# Machine-learning estimates for materials that may not exist

CeAu8Al4 (I4/mmm); ML-r2SCAN; imaginary part of the interband dielectric function at 2 eV: 16.6